Estimated by a model fitted to DFT

Formula, Functional, Remark, W_sep [J/m2]
alumina (100) [C2/m]/sodium selenide (111) [Fm-3m] junction, ML-estimated r2SCAN+rVV10, -, 0.32
platinum (001)/cadmium fluoride (111), ML-estimated r2SCAN+rVV10, this method failed a lab check: a work of adhesion's change between two substrates, 0.73
vanadium nitride (100) [Fm-3m]/silver (110) [Fm-3m] junction, ML-estimated r2SCAN+rVV10, -, 1.38
P63/mmc BaAgP(11-20) on Pnma GeSe(100), ML-estimated r2SCAN+rVV10, -, 0.81